Estimates for ideal, clean interfaces

compound; theory; remark; W_sep [J/m^2]
ZrB2 (10-11)/MgSe2 (110); ML-estimated r²SCAN+rVV10; this method failed a lab check: work of separation; 1.9
Cmcm HfSi2(010) on I41/a BaMoO4(001); ML-estimated r²SCAN+rVV10; this method failed a lab check: work of separation; 1.5